Mg$_5$InAl$_4$ (space group #123); ML-DFT-r2SCAN; bulk modulus B: 55 GPa
CaMg6Zr2As2Pd8 (space group P-6m2); ML-DFT-r2SCAN; bulk modulus B: 98 GPa